BiSb₃Te₆ [No. 8], nitrogen interstitial defect (Nᵢ), in the growth that favours it most / ML-r2SCAN+rVV10 with HSE06 band edges (remark: further charges may be stable) / defect formation energy with EF halfway between the VBM and CBM: 3.1 eV
ZrMnSi₂ [No. 71], (011)-oriented surface / ML-r2SCAN meta-GGA / E_ads(Cl) from r2SCAN: -2.5 eV
CaSrBi [No. 129] / ML-r2SCAN+rVV10 / modulus of rigidity (G): 23 GPa
NbC (100) [Fm3̄m] contact to CaSiN₂ (010) [Pna2₁] / ML-r2SCAN+rVV10 with HSE06 band edges (remark: this method failed a lab check) / electron Schottky barrier: 2.6 eV
ZnTe/Hg0.3125Zn0.6875Se on InP(001) / ML-HSE06 + SOC (remark: this method failed a lab check) / conduction band discontinuity ΔEc (positive if higher in Hg₀.₃₁₂₅Zn₀.₆₈₇₅Se): -1.4 eV
LaTiF₇ [No. 11] / ML-HSE06 hybrid DFT / high-frequency dielectric constant ε∞: 2.4
amorphous Ca38Si36Fe26 oxide / ML-r2SCAN+rVV10 (remark: a learned potential made the glass) / ρ: 3.3 g/cm³
glassy Si₀.₇Ba₀.₁₇Zr₀.₁₃OxNy (N/(N+O) = 0.16) / ML-r2SCAN+rVV10 (remark: a learned potential made the glass) / formation energy: -2.8 eV per atom